Estimated by a model fitted to DFT

Crystal; Theory; Remark; Work of separation [J/m²]
P4/nmm LaOBr (001) on Pn-3m SiC2N4 (100); ML-predicted r²SCAN+rVV10; -; 0.65
P31c Si3N4 (10-10) on R-3 ZnSnF6 (01-12); ML-predicted r²SCAN+rVV10; -; 1.29
P42/mnm MoO2 (101) on P3121 AlPO4 (0001); ML-predicted r²SCAN+rVV10; this method failed a lab check: work of separation; 1.7
Fm-3m TbTe (100) on Fm-3m Mg2Ge (110); ML-predicted r²SCAN+rVV10; this method failed a lab check: work of separation; 0.94
Fm-3m TaC(100) on P42/mnm ZnSb2O6(100); ML-predicted r²SCAN+rVV10; this method failed a lab check: work of separation; 2.35
I-42m V3S(110) on P63/mmc Zn(10-10); ML-predicted r²SCAN+rVV10; -; 2.47
Pm-3m MgAg (111) on Fm-3m ScB12 (111); ML-predicted r²SCAN+rVV10; -; 2.84
P-6m2 TaN (10-10) on I-42d CuBSe2 (110); ML-predicted r²SCAN+rVV10; this method failed a lab check: work of separation; 0.64
R-3m CuInO2 (01-12) on P42/mmc PtS (101); ML-predicted r²SCAN+rVV10; -; 0.95
Pm-3m ZrIr3 (110) on Pm-3m VIr3 (100); ML-predicted r²SCAN+rVV10; -; 6.09
Pm-3m CoAl (110) on Pnma LaGaO3 (100); ML-predicted r²SCAN+rVV10; this method failed a lab check: work of separation; 1.49
Im-3m Li (110) on Pnma SrCaSi (100); ML-predicted r²SCAN+rVV10; this method failed a lab check: work of separation; 0.9
Pm-3m ErMg (111) on C2/m Nb2Se (001); ML-predicted r²SCAN+rVV10; -; 1.9
R-3m HgIn (11-20) on Pm-3m Na3OCl (110); ML-predicted r²SCAN+rVV10; this method failed a lab check: work of separation; 0.86
P63/mcm Mn5Ge3(10-10) on Ia-3 In2O3(110); ML-predicted r²SCAN+rVV10; this method failed a lab check: work of separation; 1.81
Pnnm Pd2B (101) on Pnma PtGe (001); ML-predicted r²SCAN+rVV10; -; 2.29
Fm-3m NdTe(100) on R-3m Sb2Te3(0001); ML-predicted r²SCAN+rVV10; this method failed a lab check: work of separation; 0.6
P4/mbm V3B2 (100) on Cmcm TiSi2 (001); ML-predicted r²SCAN+rVV10; -; 4.46
F-43m GaAs(100) on I41/a SrWO4(001); ML-predicted r²SCAN+rVV10; -; 0.8
Pm-3m LaZn(110) on Pm-3m MgAg(110); ML-predicted r²SCAN+rVV10; -; 1.77
P-31c Ti3O (10-10) on P-3m1 TiSe2 (0001); ML-predicted r²SCAN+rVV10; -; 2.14
Pm-3m YMg (100) on Fm-3m HgF2 (110); ML-predicted r²SCAN+rVV10; this method failed a lab check: work of separation; 7.03
P63/mmc BaNiO3(10-10) on P-31m BaSb2O6(11-20); ML-predicted r²SCAN+rVV10; -; 0.72
P4/mmm TiAl (101) on Fm-3m Ir (110); ML-predicted r²SCAN+rVV10; -; 5.47
I4/mcm Mo2B (101) on P4/nmm LaOF (101); ML-predicted r²SCAN+rVV10; this method failed a lab check: work of separation; 1.48
Pbca PdSe2 (001) on F-43m CdS (100); ML-predicted r²SCAN+rVV10; -; 0.49
P63/mmc NiAs (10-10) on I4/mmm Sr2TiO4 (110); ML-predicted r²SCAN+rVV10; this method failed a lab check: work of separation; 0.45
I-42m Cu2HgSiTe4 (001) on F-43m HfPdSn (100); ML-predicted r²SCAN+rVV10; -; 1.85
R-3m Bi (0001) on Pnma PtSi (101); ML-predicted r²SCAN+rVV10; -; 1.09
P63/mmc Zr3Al3C5(0001) on R-3m NiBr2(0001); ML-predicted r²SCAN+rVV10; this method failed a lab check: work of separation; 0.63
Pm-3n Mo3Ga(111) on P63/mmc Tm(0001); ML-predicted r²SCAN+rVV10; -; 3.81
Zr (0001)/ReB2 (10−10) interface; ML-predicted r²SCAN+rVV10; this method has passed no lab check, and failed one on pairs that react; 5.5